Properties predicted by machine learning (not first-principles results)

## Rb3BrI2 (space group Immm)
ML-r²SCAN+rVV10 results
estimated smallest direct band-gap energy E_g,dir: 4.51 eV

## Mg6AgSn2 (space group P-62m)
ML-r²SCAN results
ε_2 at 1 eV excluding the intraband (Drude) term: 24.8

## NdBiOS2 (space group P4/nmm), neutral oxygen monovacancy (VO), under oxygen-rich conditions
ML-r²SCAN+rVV10 results
remark: 4f moments left out
change in net magnetic moment: 0.01 μB

## Na2BiAsSe4 (space group P2/m)
ML-r²SCAN + spin-orbit coupling results
spin splitting of the valence band: 0.00 meV

## Sr4Ca3Y3Ge8 (space group I4mm)
ML-r²SCAN results
R at λ = 650 nm: 45.2 %

## H3C9Cl2O2F3 (space group P-1)
ML-r²SCAN+rVV10 shifted to the HSE06 gap results
V-number: 19.2

## Sc2Ca (space group P63/mmc)
ML-r²SCAN results
theoretical density: 2.38 g/cm³

## PbTiS3 (space group Pnma), interstitial hydrogen atom (H_i), under the most favorable growth conditions for the defect
ML-r²SCAN with HSE06 band edges results
remark: further charges may be stable
E_f(q = -1, E_F = E_VBM): 2.61 eV

## SiTeS (space group C2/m)
ML-r²SCAN and r²SCAN+rVV10 results
birefringence magnitude: 0.604

## BaBeSiO4 (space group Cm)
ML-r²SCAN shifted to the HSE06 gap results
V-number: 67

## MgGe2P2 (space group C2)
ML-r²SCAN+rVV10 results
estimated smallest direct band-gap energy E_g,dir: 1.21 eV

## MgAl4O7 (space group C2/c)
ML-r²SCAN results
Poisson's ratio ν: 0.317

## Sr2In5As5 (space group Pnma)
ML-r²SCAN+rVV10 and r²SCAN results
Frohlich coupling strength for holes: 0.63

## Mg3Ni6Ga2 (space group Im-3m)
ML-r²SCAN results
luminous transmittance of a 10 nm thick film: 29.9 %

## TiV4NiGa2 (space group P-4m2)
ML-r²SCAN results
elastic stiffness constant C33: 249 GPa

## BaCu4Al8 (space group I4/mmm), neutral copper monovacancy (VCu), under copper-rich conditions
ML-r²SCAN results
change in net magnetic moment: -0.01 μB

## Ca2In10Pb4S21 (space group P-421m)
ML-HSE06 + spin-orbit coupling results
effective hole mass for density of states calculations: 2.91 m_0

## La2Al2Bi (space group P4/mbm)
ML-r²SCAN+rVV10 results
luminous transmittance of a 10 nm thick film: 22.1 %

## Ta2GaC (space group R-3m)
ML-r²SCAN results
minimum unscreened ħω_p over polarizations: 3.65 eV

## K2TlVCl6 (space group P-1)
ML-r²SCAN+U+rVV10 shifted to the HSE06 gap results
threshold energy for direct absorption of 10 per micrometer: 4.18 eV

## Si3Rh4Pd2 (space group C2/m)
ML-r²SCAN results
percentage of solar radiation absorbed by an opaque slab: 41.4 %

## Zn3Be2O5 (space group P21)
ML-r²SCAN results
vibrational contribution to the free energy at 100 K: 79.3 meV per atom

## VHP2O7 (space group P21)
ML-r²SCAN results
magnetic ordering temperature in the mean-field approximation: 18.6 K

## Zn2InCr3Se8 (space group R-3m), absolute temperature 300 K
ML-r²SCAN results
lattice thermal diffusivity (D_lat): 4.2 mm²/s

## Rb2Sc3InSi3Bi16F3 (space group Pm)
ML-PBEsol results
average volume per atom: 30.0 Å3/atom

## Ca2Ru3AlSi4 (space group C2/m)
ML-r²SCAN results
average speed of sound: 4.07 km s⁻¹

## BaMo2O7 (barium dimolybdate) (space group P21), chlorine at the oxygen position (ClO), under the most favorable growth conditions for the defect
ML-r²SCAN with HSE06 band edges results
remark: further charges may be stable
E_f(q = +1, E_F = E_VBM): -1.65 eV

## NiSbO4 (space group Imma)
ML-r²SCAN+U shifted to the HSE06 gap results
ideal solar cell efficiency for a 0.5 μm thick absorber with direct absorption only: 9.2 %

## Ra3Sr4O7 (space group Immm)
ML-r²SCAN results
ω_LO,max at Γ: 457 cm⁻¹

## Pb8Ag3 (space group R-3)
ML-r²SCAN results
average speed of sound: 1.090 km s⁻¹

## WAlSi (space group Fdd2)
ML-r²SCAN results
ħω_p (max): 3.98 eV

## Ba2La2O5 (space group Pbam), lanthanum monovacancy (VLa), under the most favorable growth conditions for the defect
ML-r²SCAN with HSE06 band edges results
remark: further charges may be stable
E_f(q = -1, E_F = E_VBM): 4.77 eV